ML-r²SCAN gives Nb3O7F in Cm, #8 a hole mass of 3.3 m_e.

ML-r²SCAN+rVV10 gives Nb(110)/TaN-terminated TaN(0001) (ε-TaN structure) (remark: this method failed a lab check) a work of separation of 4.47 J/m².

ML-r²SCAN+rVV10 gives Tl(0001)/KMgF3(110) (cubic perovskite type) (remark: this method failed a lab check) a work of separation of 0.32 J/m².

ML-r²SCAN predicts that F in Ni at 550 K has a free energy of segregation to grain boundaries of -1.46 eV.